Estimated by a model fitted to DFT

At the ML-estimated r²SCAN+rVV10 level, rhombohedral RbLuSe2(0001) with a rhombohedral AlF3(0001) overlayer shows an ideal work of separation of 0.38 J/m2.

At the ML-estimated r²SCAN+rVV10 level, P63/mmc C(0001) on Fm-3m LaBi(100) shows an ideal work of separation of 0.25 J/m2.

According to ML-estimated r²SCAN+rVV10, tetragonal MnGa(001) with an orthorhombic CaAg(010) overlayer has an ideal work of separation of 1.96 J/m2.

At the ML-estimated r²SCAN+rVV10 level, P63/mmc BaAgSb(10-12) on P-1 Te3SeO8(001) shows an ideal work of separation of 0.62 J/m2.

At the ML-estimated r²SCAN+rVV10 level, orthorhombic Ni2Si(001) with an orthorhombic TiSi(110) overlayer shows an ideal work of separation of 3.78 J/m2.

At the ML-estimated r²SCAN+rVV10 level, P63/mmc Nb2GaC(10-10) on Pm-3m ZrRu(110) shows an ideal work of separation of 3.34 J/m2.

According to ML-estimated r²SCAN+rVV10, I4/mcm W5Si3(101) on I-42m V3S(101) has an ideal work of separation of 4.35 J/m2.

At the ML-estimated r²SCAN+rVV10 level, cubic ZnSe(110) with a tetragonal MgH2(100) overlayer shows an ideal work of separation of 0.64 J/m2.

At the ML-estimated r²SCAN+rVV10 level, cubic ZnAl2O4(110) with a L12 TmIn3(110) overlayer (remark: this method failed a lab check: work of separation) shows an ideal work of separation of 1.72 J/m2.

At the ML-estimated r²SCAN+rVV10 level, trigonal CaMg2Sb2(0001) with a hexagonal Mg(10-10) overlayer (remark: this method failed a lab check: work of separation) shows an ideal work of separation of 0.8 J/m2.

At the ML-estimated r²SCAN+rVV10 level, pyroxene-type BiGaO3(001) with a cubic FeS2(100) overlayer shows an ideal work of separation of 1.13 J/m2.

According to ML-estimated r²SCAN+rVV10, orthorhombic Cu2ZnSiS4(110) with a 4H SiC(10-10) overlayer has an ideal work of separation of 1.71 J/m2.

At the ML-estimated r²SCAN+rVV10 level, cubic Si(111) with a rhombohedral La2GeI2(0001) overlayer shows an ideal work of separation of 0.39 J/m2.

According to ML-estimated r²SCAN+rVV10, I4/m Nb5Te4(110) on P-43m Cu3VS4(100) (remark: this method failed a lab check: work of separation) has an ideal work of separation of 0.8 J/m2.

According to ML-estimated r²SCAN+rVV10, tetragonal TiAl(110) with a cubic Ir(100) overlayer has an ideal work of separation of 5.81 J/m2.

According to ML-estimated r²SCAN+rVV10, pyrochlore Gd2Ti2O7(110) with an orthorhombic Ag2SO4(011) overlayer has an ideal work of separation of 0.97 J/m2.